Machine-learning estimates for known or invented materials (not simulated directly):

Sr3SnO (P1), (1-10) surface by ML-RPBE => RPBE Ead(OOH) 1.3 eV
LaYO₃(100) (Pnma) covered by NiGe(001) (Pnma) by ML-r2SCAN+rVV10 with HSE06 band edges (remark: this method failed a lab check) => Ec − EF at the interface 2.8 eV
Si₀.₇₇Y₀.₁₆Mg₀.₀₇OxNy glass (N/(N+O) = 0.19) by an ML model of a learned potential => dens. 2.9 g/cm³
amorphous SiO₂/HfO₂ interface modified by an oxide layer of 75 at.% Ag and 25 at.% Ti on a cation basis by ML-r2SCAN (remark: a learned potential made the glass; this method failed a lab check; the HfO2 is largely crystalline) => ΔVth -0.86 V
interface of In₀.₈₁₂₅Ga₀.₁₈₇₅As₀.₈₇₅Sb₀.₁₂₅ with In₀.₈₇₅Al₀.₁₂₅As₀.₃₁₂₅P₀.₆₈₇₅, (001) orientation, at the in-plane lattice constant of InP by ML-HSE06+SOC (remark: this method failed a lab check) => valence band offset of In₀.₈₁₂₅Ga₀.₁₈₇₅As₀.₈₇₅Sb₀.₁₂₅ with respect to In₀.₈₇₅Al₀.₁₂₅As₀.₃₁₂₅P₀.₆₈₇₅ 0.6 eV
NaSr₂TiSeF₇ (R-3), at 300 K by ML-r2SCAN => isotopically pure lattice thermal conductivity 1.0 W m⁻¹ K⁻¹
Pd(001) in contact with HfO₂(110) (polar orthorhombic hafnia type) by ML-r2SCAN+rVV10 with HSE06 band edges => Ec − EF at the interface 3.4 eV
AgAl12O18 (P2/m), (10-2) surface by ML-r2SCAN => surface energy per unit area 1.3 J/m^2
amorphous Al60Hf26Si14 oxide by ML-r2SCAN with HSE06's shift (remark: a learned potential made the glass; this method failed a lab check) => predicted optical band gap (Tauc) 6.0 eV
Fm-3m HoAs(100) on I-4 ZnGa2S4(100) by ML-r2SCAN+rVV10 with HSE06 band edges (remark: this method failed a lab check; 4f levels left out) => Ec − EF at the interface 0.7 eV
HfZrNiO₅ (Imma) by ML-r2SCAN+U => mean linear CTE at 300 K 5 10⁻⁶/K
interface of MgS with In₀.₃₁₂₅Al₀.₆₈₇₅As₀.₁₂₅P₀.₈₇₅, (001) orientation, at the in-plane lattice constant of GaAs by ML-HSE06+SOC (remark: this method failed a lab check) => conduction band offset of In₀.₃₁₂₅Al₀.₆₈₇₅As₀.₁₂₅P₀.₈₇₅ with respect to MgS -0.4 eV
InSb₂₀Pt₇ (C2/c) by ML-r2SCAN+rVV10 => intraband plasma frequency 2.5 eV
CaDy₂S₄ (I-42d) by ML-r2SCAN => static dielectric constant κ 21
half-Heusler DyNiBi, Pb at the Bi position, in the growth that favours it most by ML-r2SCAN with HSE06 band edges (remark: further charges may be stable) => ΔHf (EF = E_VBM + Eg/2) -0.2 eV
Cd(10-10)/PtTe₂ monolayer contact by ML-r2SCAN+rVV10 with HSE06 band edges (remark: this method failed a lab check) => Ec − EF at the interface 0.7 eV
CdTi on top of HfO₂ by ML-r2SCAN (remark: a learned potential made the glass) => unrelaxed work of separation 2.1 J/m^2
Ge(110) contacted by Hf₂Ni by ML-r2SCAN with HSE06 band edges (remark: this method failed a lab check) => Ec − EF at the interface 0.5 eV
KGaAl₂SnP₄ (P3m1), temperature: 300 by ML-r2SCAN+rVV10 => mean κ_lat at 300 K with no phonon–isotope scattering (r2SCAN phonon BTE) 11 W m⁻¹ K⁻¹
Ca0.5Pb0.5TiO3/BaTi0.75Ge0.25O3 on BaZrO3(001) by an ML model of a dielectric-dependent hybrid+SOC (remark: this method failed a lab check) => conduction band offset of BaTi₀.₇₅Ge₀.₂₅O₃ with respect to Ca₀.₅Pb₀.₅TiO₃ -0.1 eV
FrTlGeOS2 (C2/m) by ML-HSE06 => predicted band-gap energy 3.3 eV
Pt₃Ca on top of Al₂O₃ by ML-r2SCAN (remark: a learned potential made the glass; this method failed a lab check) => gate electrode EWF 3.9 eV
GaS(0001) (P6₃/mmc) covered by ZnS(10-10) (P6₃mc) [4H polytype] by ML-r2SCAN+rVV10 (remark: this method failed a lab check) => work of separation W_sep 0.3 J/m^2
Rb₂KSnOF₅ (I4mm) by ML-r2SCAN => hole mass 4 m₀